Machine-learning estimates, not calculations

Formula; Symmetry; Case; Method; Remark; Result
Hf0.5Zr0.5O2 in hafnia's polar orthorhombic form, with Hf and Zr in alternate (001) planes; -; substitutional Al on the Hf sublattice paired with S in place of one O atom; ML-predicted HSE06; shallow levels aren't counted; +7/+5 ionization level above the VBM 0.83 eV
wurtzite GaN; P63mc; F on N's site next to interstitial N; ML-predicted HSE06; -; pair binding energy (F_N(0) + N_i(-1) → F_N–N_i(-1)) 2.24 eV